Neural-network predictions for materials that may not exist:

| crystal | space group | functional | mean lattice thermal conductivity with one isotope of each element at 300 K by the Boltzmann equation in r2SCAN [W/(m K)] |
|---|---|---|---|
| rhombohedral tristrontium tungstate | R-3, rhombohedral | ML-r²SCAN | 5.6 |